Estimates, from a fitted model

# ML-estimated melting point T_m [kelvins]; ML-estimated energy of formation [eV/atom]
Au2CuNbTe4 is 1066, -0.26
GaS2 is 1109, -0.74
NdO8TiY3 is 2387, -3.77
LuSn6Ti6 is 1727, -0.50
SbZn2 is 672, -0.04
CoS3 is 1137, -0.44
Al2Re is 2072, -0.40
Li8Cd3Ni3Ge8O26 is 1438, -1.93
CrLa2 is 1031, 0.05
Y2Zr is 1609, -0.06
SbBr5 is 317, -0.47
Lu2MgO6Pt is 2144, -2.79
C14Cs16CuF12N2O2 is 771, -1.46
Ce10In33Pd6Si is 1248, -0.57
NiSe4SnTl2 is 957, -0.40
Cl4Cs2Sn is 702, -1.79
Be2Br6Ca is 673, -1.60
Ga3Ni is 802, -0.31
Nb2Au is 1912, -0.12
Al3H3Hg2MoO10 is 1140, -2.02
FeKSb is 1101, -0.27
O25PbTa3TeYb9 is 2262, -3.26
Al2AgIO3 is 1406, -2.29
Zr2.86Mn3.88O0.12 is 1589, -0.29